Machine-learning estimates, not calculations

ML-predicted HSE06 predicts that a nearest-neighbor pair of Si in place of one C atom and Sb on the C site in 4H-SiC (P63mc) (remark: shallow levels aren't counted) has a +3/+2 thermodynamic level (from VBM) of 0.12 eV.
ML-predicted HSE06 gives Ga at a site normally held by Si paired with Nb at a site normally held by Si at nearest-neighbour distance in β-Si3N4 (remark: shallow levels aren't counted) a transition level above valence band (0/-1) of 3.81 eV.
ML-HSE06 predicts that Re on the Al site next to an Al vacancy in rhombohedral LaAlO3 (R-3c) (remark: shallow levels aren't counted) has a transition level for +3/+1 relative to the VBM of 0.47 eV.
ML-estimated HSE06 predicts that the Ca_W-Nb_W pair in bulk 2H-WS2 (remark: shallow levels aren't counted) has a 0/-1 ionization level above the VBM of 0.21 eV.
ML-estimated HSE06 predicts that the Ta-on-Hf substitution as a nearest neighbour of the Fe interstitial in monoclinic HfO2 (P21/c) (remark: shallow levels aren't counted) has a (+2/+1) level measured from the valence band maximum of 3.26 eV.
surrogate HSE06 gives the Al_La-Li_i complex in hexagonal La2O3 (remark: shallow levels aren't counted) a E(+1/0) − E_VBM of 4.75 eV.
ML-HSE06 gives P on Si's site next to Sr on Si's site in alpha-quartz SiO2 (P3221) (remark: shallow levels aren't counted) a transition level above valence band (+1/0) of 1.66 eV.
ML-estimated HSE06 predicts that a nearest-neighbor pair of a vacancy on the Zn site and a Fe_Zn substitution in InGaZnO4 (P2/m) (an ordered alloy) (remark: shallow levels aren't counted) has a thermodynamic +2/0 level above the valence band of 0.82 eV.
estimated HSE06 gives Lu on Al's site next to O on N's site in wurtzite AlN (remark: shallow levels aren't counted) a ε(+1/0) − E_V of 4.89 eV.
ML-predicted HSE06 gives B on Mo's site next to Zn on Mo's site in 2H-MoS2 (P63/mmc) (remark: shallow levels aren't counted) a -1/-2 level, VBM-referenced of 0.66 eV.
ML-estimated HSE06 predicts that the Ga_Zn-Na_i complex in zinc-blende ZnSe (F-43m) (remark: shallow levels aren't counted) has a (+2/0) level measured from the valence band maximum of 1.95 eV.
ML-HSE06 predicts that the Li interstitial immediately neighbouring interstitial C in silicon (remark: shallow levels aren't counted) has a transition level above valence band (0/-1) of 1.05 eV.